Estimated by a model fitted to DFT

surrogate HSE06 gives a nearest-neighbor pair of interstitial lithium and a Se_O substitution in bixbyite In2O3 (remark: shallow levels aren't counted) a (+7/+5) level measured from the valence band maximum of 0.24 eV.

estimated HSE06 gives Ge on the Si site paired with substitutional Sc on the Si sublattice in β-Si3N4 a binding energy in the neutral charge state of 0.02 eV.

surrogate HSE06 gives substitutional Li on the Hf sublattice beside an I_O substitution in o-HfO2 in Pca21 an energy lowering upon pairing, I_O(+1) + Li_Hf(-3) → I_O–Li_Hf(-2) of 2.19 eV.

ML-predicted HSE06 gives vanadium hopping between interstitial positions in bulk 2H-Se2W (q = +1) a migration barrier of 1.28 eV.

surrogate HSE06 gives Sc substituting for Hf as a nearest neighbour of Y occupying one Hf site in hafnon, HfSiO4 (remark: shallow levels aren't counted) a transition level above valence band (0/-1) of 0.6 eV.

ML-predicted HSE06 gives the Ca-on-Si substitution adjacent to one Na atom in place of a host Si atom in alpha-quartz SiO2 in P3221 a stabilization energy of the pair in Ca_Si(-1) + Na_Si(-1) → Ca_Si–Na_Si(-2) of 2.08 eV.

surrogate HSE06 predicts that the nearest-neighbour pair of the O interstitial and Cu occupying one Ga site in zinc-blende GaAs has a fixed-charge binding energy (q = -2) of 0.03 eV.

estimated HSE06 predicts that La on Si's site next to Te on O's site in ZrSiO4 in I41/amd has a binding energy for La_Si(-1) + Te_O(0) → La_Si–Te_O(-1) of 0.67 eV.

estimated HSE06 gives interstitial indium diffusion in Y3Al5O12 in Ia-3d (garnet, charge +3) a migration barrier of 1.07 eV.

surrogate HSE06 gives a Be atom occupying a Hf site paired with Zr in place of one O atom in Hf0.5Zr0.5O2 in hafnia's polar orthorhombic form, with Hf and Zr in alternate (001) planes (remark: shallow levels aren't counted) a transition level below conduction band (-3/-4) of 0.2 eV.

ML-predicted r2SCAN gives the Sr_B-V_B pair in the 0 charge state in zinc-blende BAs a migration barrier of 3.62 eV.

estimated HSE06 predicts that the Fe_Al-V_Al complex in α-Al2O3 in R-3c has a pair binding energy at total charge +3 of -0.23 eV.

ML-estimated r2SCAN gives La_Mg + V_Mg complex in charge state -1 in MgO in Fm-3m (rock-salt) an energy barrier for diffusion (excluding formation) of 2.92 eV.

ML-predicted HSE06 predicts that C at an O site next to interstitial O in β-Ga2O3 has a binding energy of the 0 complex of 2.03 eV.

ML-HSE06 predicts that tantalum migration by the interstitial mechanism in AlN in P63mc (wurtzite, charge +3) has a diffusion barrier of 1.78 eV.

ML-HSE06 gives an interstitial Zn atom directly beside the F-on-O substitution in wurtzite ZnO in P63mc (remark: shallow levels aren't counted) a +3/+1 level, VBM-referenced of 2.13 eV.